These calculated values have been blurred a little, so none is exact.

For the E_bind (isolated defects minus complex) for Fermi level at the host's own trapped hole's level for a nearest-neighbor Si_Ga–Be_Ga pair in β-gallium(III) oxide (#12), the approximate HSE value is -0.41 eV.
According to approximate HSE06 + spin-orbit coupling, the valence-band offset (first layer minus the second layer) for the AlSb–GaSb heterointerface on a (110) AlSb substrate equals about -0.41 eV.
Here the conduction-band offset (film minus the substrate) for GaN(110) (F-43m) on HfS3(001) (P2_1/m) is given by approximate r2SCAN+rVV10 with HSE06 band edges as about 1.3 eV.
According to approximate HSE06 + spin-orbit coupling, the conduction-band offset (second layer minus the first layer) for the AlGaP (50% Al)–Al0.5625Ga0.4375As0.3125P0.6875 heterointerface on a (001) GaP substrate equals about -0.10 eV.
Q: What is the approximate HSE E_bind (isolated defects minus complex) for (Zr_Hf-O_i)⁰ formed from Zr_Hf⁰ + O_i⁰ for a nearest-neighbor O_i–Zr_Hf pair in ferroelectric orthorhombic hafnia? A: 0.0 eV.
Estimated highest TS energy among impurity hops for diffusion of the N_O-V_O complex in hafnium orthosilicate (#141, zircon-type, +1 charge state) (remark: In r2SCAN a form with the empty site further from the guest, or the host further rearranged, lies up to 0.4 eV below the lowest compact form) (approximate HSE): 1.68 eV.
Q: What is the approximate r²SCAN energy difference ΔE (Si site in the bulk-like region of Si0.5Ge0.5 minus main interfacial site) for substitutional Ga on Ge or Si sites at the Si0.5Ge0.5/Si(110) interface (impurity sheet density 1.19×10¹⁴ cm⁻²) (remark: the alloy is an ordered stand-in)? A: -0.04 eV.
Question: For Fd-3m MgSc2S4(100) on I4/mmm Ba2HfS4(001), what is the conduction-band offset (film minus the substrate) in approximate r2SCAN+rVV10 with HSE06 band edges? Answer: about -0.1 eV.
With exchange and correlation described by approximate r2SCAN+rVV10 with HSE06 band edges, the conduction-band offset (top layer minus the bottom layer) for HfSe2 on MoSe2 is -0.7 eV.
For the E_bind (isolated defects minus complex) for neutral defects for a nearest-neighbor Sn_Ga–Fe_Ga pair in monoclinic gallium(III) oxide, the approximate HSE value is about 1.58 eV.
The approximate dielectric-dependent hybrid + spin-orbit coupling value of the conduction-band offset (second layer minus the first layer) for the SrTiO3–KTa0.5Nb0.5O3 heterointerface on a (001) SrTiO3 substrate (remark: this method failed a lab check: barrier for electrons) is -0.56 eV.
The value we adopt for the approximate HSE 3D migration energy barrier Em of Zn migration by the interstitial mechanism in AlAs (F-43m, zinc-blende, charge 0) is about 1.0 eV.
With approximate r2SCAN with hybrid band edges, the electron tunneling barrier for the GaN/Ta0.7Pr0.3O2.2 interface (remark: a learned potential made the glass; this method failed a lab check: barrier for electrons; 4f levels left out) is 1.45 eV.
The entry for interstitial hydrogen (H_i) diffusion in silicon nitride (#176, β-phase, +1 charge state) records the approximate r²SCAN activation barrier for 3D migration (upper bound) as about 1.81 eV.
